Machine-learning estimates for real and hypothetical materials (not first-principles results).

compound, symmetry, method, largest local spin moment inside an integration sphere [μB]
CoIrP, "P-62m, No. 189", ML-DFT (r2SCAN), 0.92
Mn5O18Pd5Po5S12, "Pmma, No. 51", ML-r²SCAN+U, 3.66